Machine-learning estimates, not calculations

2H-tungsten(IV) selenide, (Mo_W + Si_Se) complex
functional: ML-predicted hybrid DFT (HSE06)
binding energy of the complex (Mo_W⁰ + Si_Se¹⁻ -> (Mo_W-Si_Se)¹⁻, positive if bound): -0.03 eV

orthorhombic hafnium(IV) oxide (Pca2₁), (Ti_Hf + W_Hf) complex
functional: ML-predicted hybrid DFT (HSE06)
binding energy of the complex (neutral defects, positive if bound): 0.13 eV

monoclinic indium gallium zinc oxide (P2/m), (Y_Zn + V_In) complex, an ordered alloy
functional: ML-predicted hybrid DFT (HSE06)
binding energy of the complex (neutral defects, positive if bound): 2.15 eV

cubic boron nitride, (Cd_B + S_N) complex
functional: surrogate hybrid DFT (HSE06)
binding energy of the complex (Cd_B⁰ + S_N¹⁺ -> (Cd_B-S_N)¹⁺, positive if bound): 0.23 eV

4H-SiC (P63mc), Cl on C's site next to interstitial Ni
functional: ML-hybrid DFT (HSE06)
remark: shallow levels aren't counted
transition level ε(3+/2+) measured from the VBM: 1.11 eV

alpha-tin(II) oxide (P4/nmm), (Al_Sn + Fᵢ) complex
functional: ML-predicted hybrid DFT (HSE06)
binding energy of the complex (Fermi energy at mid-gap, positive if bound): 0.6 eV

HfZrO4 (Pc), Ga on Hf's site next to Sb on Zr's site, an ordered alloy
functional: ML-estimated hybrid DFT (HSE06)
remark: shallow levels aren't counted
transition level ε(0/2-) measured from the VBM: 4.05 eV

monoclinic zirconium(IV) oxide (P2₁/c), Mn diffusing interstitially, charge state +1
functional: ML-predicted DFT (r2SCAN)
migration barrier: 2.87 eV

magnesium monoxide, (C_O + V_O) complex
functional: ML-estimated hybrid DFT (HSE06)
remark: shallow levels aren't counted
transition level ε(0/1-) measured down from the CBM: 2.29 eV

aluminium nitride, (Nᵢ + Naᵢ) complex
functional: estimated hybrid DFT (HSE06)
binding energy of the complex (Nᵢ¹⁻ + Naᵢ¹⁺ -> (Nᵢ-Naᵢ)⁰, positive if bound): 1.24 eV

InGaAs2 (P-4m2), I migration by the vacancy mechanism, ordered zinc-blende, on As's site, paired with a vacancy of As, charge -1
functional: ML-predicted DFT (r2SCAN)
migration barrier: 2.83 eV

cubic calcium difluoride, (Cl_F + N_F) complex
functional: estimated hybrid DFT (HSE06)
remark: shallow levels aren't counted
transition level ε(4+/3+) measured from the VBM: 0.73 eV

bixbyite diindium trioxide, (Be_In + Cl_O) complex
functional: surrogate hybrid DFT (HSE06)
remark: shallow levels aren't counted
transition level ε(2+/1+) measured from the VBM: 0.51 eV

elemental silicon, pair made of H at an interstitial site and vanadium at an interstitial site
functional: ML-estimated hybrid DFT (HSE06)
remark: shallow levels aren't counted
transition level ε(1+/0) measured from the VBM: 0.65 eV

β-trisilicon tetranitride, (P_N + V_N) complex
functional: surrogate hybrid DFT (HSE06)
binding energy of the complex (P_N⁰ + V_N⁰ -> (P_N-V_N)⁰, positive if bound): 0.96 eV

sapphire (aluminum(III) oxide), (Ba_Al + Ti_Al) complex
functional: surrogate hybrid DFT (HSE06)
remark: shallow levels aren't counted
transition level ε(1+/0) measured from the VBM: 1.15 eV

2H-WS2 (P63/mmc), Ag on W's site next to interstitial N
functional: ML-predicted hybrid DFT (HSE06)
binding energy of the complex (Fermi energy at the valence band edge, positive if bound): 0.74 eV

C (Fd-3m), Mg on C's site next to Re on C's site
functional: ML-estimated hybrid DFT (HSE06)
remark: shallow levels aren't counted
transition level ε(2+/1+) measured down from the CBM: 3.76 eV

wurtzite GaN (P63mc), Sr on Ga's site next to Y on Ga's site
functional: ML-predicted hybrid DFT (HSE06)
remark: shallow levels aren't counted
transition level ε(1+/0) measured from the VBM: 0.31 eV

germanium, (N_Ge + Cᵢ) complex
functional: surrogate hybrid DFT (HSE06)
binding energy of the complex (N_Ge¹⁺ + Cᵢ⁰ -> (N_Ge-Cᵢ)¹⁺, positive if bound): 2.54 eV

beta-gallium sesquioxide (C2/m), (Cl_O + Y_Ga) complex
functional: surrogate hybrid DFT (HSE06)
binding energy of the complex (Cl_O¹⁺ + Y_Ga⁰ -> (Cl_O-Y_Ga)¹⁺, positive if bound): -0.15 eV

2H-MoS2 (P63/mmc), interstitial Cl next to interstitial Ni
functional: surrogate hybrid DFT (HSE06)
binding energy of the complex (Clᵢ¹⁺ + Niᵢ¹⁺ -> (Clᵢ-Niᵢ)²⁺, positive if bound): -0.26 eV

zinc telluride, (C_Zn + Ge_Zn) complex
functional: ML-hybrid DFT (HSE06)
remark: shallow levels aren't counted
transition level ε(4+/2+) measured from the VBM: 0.19 eV

HfSiO4 (I41/amd), Mg on Si's site next to interstitial vanadium (V, which isn't a vacancy)
functional: ML-hybrid DFT (HSE06)
binding energy of the complex (neutral defects, positive if bound): 8.15 eV